Surrogate-model predictions

crystal & symmetry & system & method & remark & result \\
\hline
baddeleyite-type hafnium dioxide & - & $\mathrm{Sc_{Hf}}$–$\mathrm{N_{O}}$ pair & estimated HSE06 & - & binding energy (positive if they attract) (N_O(+4) + Sc_Hf(-1) → N_O–Sc_Hf(+3)) 1.47 eV \\
gallium(III) nitride & - & $\mathrm{Ga_{i}}$–$\mathrm{Fe_{i}}$ pair & ML-estimated HSE06 & - & binding energy (positive if they attract) (Fe_i(+1) + Ga_i(+3) → Fe_i–Ga_i(+4)) -1 eV \\
alpha-Al2O3 & R-3c & Ta on Al's site next to interstitial vanadium (V, which isn't a vacancy) & ML-estimated HSE06 & - & binding energy (positive if they attract) (Ta_Al(0) + vanadium_i(+1) → Ta_Al–vanadium_i(+1)) 1.57 eV \\
alpha-quartz SiO2 & P3221 & As on O's site next to Ge on Si's site & ML-estimated HSE06 & - & binding energy (positive if they attract) (Fermi level at mid-gap) 0.78 eV \\
gallium(III) phosphide & - & $\mathrm{S_{i}}$ diffusion, net charge 0 & ML-estimated r²SCAN & - & migration barrier 1.01 eV \\
HfZrO4 & Pc & S on O's site next to a vacancy of Zr, an ordered alloy & ML-predicted HSE06 & shallow levels aren't counted & transition level below conduction band (-2/-4) 2.3 eV \\
monoclinic zirconium oxide & - & $\mathrm{F_{i}}$–$\mathrm{In_{Zr}}$ pair & surrogate HSE06 & - & binding energy (positive if they attract) (In_Zr(-1) + F_i(-1) → In_Zr–F_i(-2)) -0.02 eV \\
beta-Ga2O3 & C2/m & vacancy of Ga next to interstitial C & ML-HSE06 & - & binding energy (positive if they attract) (Fermi level at the conduction band's bottom) 2.08 eV \\
SiC & P63mc & Ba migration by the vacancy mechanism, 4H, on Si's site, paired with a vacancy of Si, charge -4 & ML-predicted r²SCAN & - & migration barrier 4.04 eV \\
silicon & - & $\mathrm{N_{i}}$–$\mathrm{Ag_{Si}}$ pair & ML-predicted HSE06 & - & binding energy (positive if they attract) (Ag_Si(0) + N_i(0) → Ag_Si–N_i(0)) 1.45 eV \\
fluorite calcium fluoride & - & $\mathrm{C_{i}}$–$\mathrm{V_{F}}$ pair & estimated HSE06 & shallow levels aren't counted & transition level above valence band (0/-1) 8.3 eV \\
aluminum nitride & - & $\mathrm{Se_{N}}$–$\mathrm{As_{N}}$ pair & surrogate HSE06 & - & binding energy (positive if they attract) (between neutral defects) 0.18 eV \\
magnesia & - & $\mathrm{Lu_{Mg}}$–$\mathrm{Ca_{Mg}}$ pair & ML-estimated HSE06 & - & binding energy (positive if they attract) (Ca_Mg(0) + Lu_Mg(+1) → Ca_Mg–Lu_Mg(+1)) -0.04 eV \\
zinc-blende GaAs & F-43m & Hf on Ga's site next to S on As's site & estimated HSE06 & shallow levels aren't counted & transition level above valence band (+2/0) 1.04 eV \\
hexagonal lanthanum(III) oxide & P-3m1 & $\mathrm{Zn_{La}}$–$\mathrm{Ge_{La}}$ pair & ML-HSE06 & - & binding energy (positive if they attract) (Ge_La(+1) + Zn_La(-1) → Ge_La–Zn_La(0)) 0.52 eV \\
carbon & Fd-3m & $\mathrm{Mn_{i}}$–$\mathrm{Co_{i}}$ pair & surrogate HSE06 & - & binding energy (positive if they attract) (Fermi level at mid-gap) 0.46 eV \\
rhombohedral lanthanum aluminum oxide & R-3c & $\mathrm{Cu_{Al}}$–$\mathrm{Be_{Al}}$ pair & ML-HSE06 & - & binding energy (positive if they attract) (between neutral defects) 0.54 eV \\